Calculated results with some random noise added

monoclinic HfO2 [P21/c], Lu on Hf's site next to Ti on Hf's site
functional: approximate DFT-HSE06
E_bind (Fermi level at the host's own trapped hole's level, positive if bound): 0.37 eV